{"compound": "monoclinic RbNaMg₄Sc₄Se₁₃", "space_group": "C2/c", "method": "ML-G0W0 with spin-orbit coupling", "predicted band gap [eV]": 2.34}